Q: What does ML-r2SCAN with spin–orbit coupling give for C7H9Cl3SbN (P-1)?
A: The valence spin splitting is 0.0 meV.

Q: What does ML-r2SCAN with spin–orbit coupling give for HfTaAs3O12 (P2_1/c)?
A: The valence spin splitting is 0.0 meV.

Q: What does ML-r2SCAN with spin–orbit coupling give for Pr2Te4SO14 (P-1)?
A: The valence spin splitting is 0.0 meV.

Task: estimate the ML-r2SCAN with spin–orbit coupling result for Zr2SeSO2 (Cmmm).
Answer: valence spin splitting 0.0 meV

Task: estimate the ML-r2SCAN with spin–orbit coupling result for Cu2NaICl2 (P2_1/m).
Answer: valence spin splitting 0.0 meV

Task: estimate the ML-r2SCAN with spin–orbit coupling result for Nb6Bi2Se2O25 (P21).
Answer: valence spin splitting 0.1 meV

Q: What does ML-r2SCAN with spin–orbit coupling give for RbHWO4 (Pc)?
A: The valence spin splitting is 1.3 meV.

Task: estimate the ML-r2SCAN with spin–orbit coupling result for Bi2CuYSe5 (Cmc21).
Answer: valence spin splitting 1.7 meV

Task: estimate the ML-r2SCAN with spin–orbit coupling result for potassium lithium oxide (KLiO2) (P6_3/mmc).
Answer: valence spin splitting 0.0 meV

Q: What does ML-r2SCAN with spin–orbit coupling give for cesium lithium tantalum oxide (CsLi6TaO6) (R-3m)?
A: The valence spin splitting is 0.0 meV.

Task: estimate the ML-r2SCAN with spin–orbit coupling result for gold silver bromide (Au4AgBr3) (Cmm2).
Answer: valence spin splitting 12.1 meV

Task: estimate the ML-r2SCAN with spin–orbit coupling result for CuZnMg2Sr3P4 (Pm).
Answer: valence spin splitting 0.3 meV